Surrogate-model predictions

tetragonal Ni2B (211) with a face-centered cubic Au (100) overlayer was studied in ML-estimated r2SCAN+rVV10, where its separation work equals 3.05 J m-2.
Within ML-estimated r2SCAN+rVV10, Pbcn Mo2C(111) on Fm-3m Ni(100) is found to have a separation work of 4.31 J m-2.
tetragonal BaTiO3 (110) with a spinel ZnCr2O4 (110) overlayer was studied in ML-estimated r2SCAN+rVV10, where its separation work equals 2.86 J m-2.
orthorhombic Fe3Al2Si4 (001) with an orthorhombic Ir3Si4 (100) overlayer was studied in ML-estimated r2SCAN+rVV10, where its separation work equals 4.17 J m-2.
Within ML-estimated r2SCAN+rVV10, cubic CoSi (100) with a cubic ScSb (100) overlayer is found to have a separation work of 1.66 J m-2.
Within ML-estimated r2SCAN+rVV10, tetragonal Y2BiO2 (101) with a body-centered cubic Mo (111) overlayer is found to have a separation work of 2.1 J m-2.
cubic YbHg (110) with a MAX-phase Zr2InN (0001) overlayer was studied in ML-estimated r2SCAN+rVV10, where its separation work equals 2.54 J m-2.
Within ML-estimated r2SCAN+rVV10, tetragonal Ca4Sb2O (001) with a B1 NdTe (100) overlayer (remark: this method failed a lab check: work of separation) is found to have a separation work of 1.08 J m-2.
cubic Mo3Ge (100) with a hexagonal NbSi2 (10-10) overlayer was studied in ML-estimated r2SCAN+rVV10, where its separation work equals 4.75 J m-2.
hexagonal HfB2 (11-20) with a cubic LuS (100) overlayer was studied in ML-estimated r2SCAN+rVV10, where its separation work equals 2.58 J m-2.
Within ML-estimated r2SCAN+rVV10, P63/mmc Ru(0001) on R-3c ScBO3(10-11) (remark: this method failed a lab check: work of separation) is found to have a separation work of 0.82 J m-2.
Within ML-estimated r2SCAN+rVV10, Fm-3m PbTe(100) on Pm-3m BaSnO3(100) is found to have a separation work of 0.79 J m-2.
Within ML-estimated r2SCAN+rVV10, Pm-3m SmRh(110) on I-42d AgInSe2(110) (remark: this method failed a lab check: work of separation) is found to have a separation work of 1.68 J m-2.
Within ML-estimated r2SCAN+rVV10, tetragonal Zn3P2 (001) with a cubic SrN2O6 (100) overlayer is found to have a separation work of 0.53 J m-2.
Within ML-estimated r2SCAN+rVV10, the ScB2 (10−11)/Cu3Au (111) interface (remark: this method has passed no lab check, and failed one on pairs that react) is found to have an ideal work of separation (W_sep) of 2.87 J m-2.
cubic CdTe (110) with a hexagonal Nb3S4 (10-10) overlayer was studied in ML-estimated r2SCAN+rVV10 (remark: this method failed a lab check: work of separation), where its separation work equals 1.02 J m-2.
R32 Ni3Se2(10-11) on C2/m Ga2O3(100) was studied in ML-estimated r2SCAN+rVV10 (remark: this method failed a lab check: work of separation), where its separation work equals 0.63 J m-2.
Fd-3m Mg2GeO4(111) on Fm-3m Ba2MgWO6(111) was studied in ML-estimated r2SCAN+rVV10, where its separation work equals 3 J m-2.
Ba(110) on N-ended Ta2N(11−21) (ε-Fe2N structure) was studied in ML-estimated r2SCAN+rVV10 (remark: this method has passed no lab check, and failed one on pairs that react), where its ideal work of separation (W_sep) equals 1.65 J m-2.
Within ML-estimated r2SCAN+rVV10, Fm-3m ScSb(100) on Fm-3m Ag(111) is found to have a separation work of 1.37 J m-2.
P63/mmc Ti(0001) on F-43m SiC(110) was studied in ML-estimated r2SCAN+rVV10 (remark: this method failed a lab check: work of separation), where its separation work equals 5.04 J m-2.
Within ML-estimated r2SCAN+rVV10, R-3m PdCoO2(01-15) on P4132 Nb3Al2C(100) is found to have a separation work of 3.95 J m-2.
Within ML-estimated r2SCAN+rVV10, MgCu2-type HfMo2 (110) with a rhombohedral perovskite LaCuO3 (11-20) overlayer is found to have a separation work of 6.46 J m-2.
Within ML-estimated r2SCAN+rVV10, Pm-3n V3Sb(110) on Fm-3m PbF2(110) (remark: this method failed a lab check: work of separation) is found to have a separation work of 2.3 J m-2.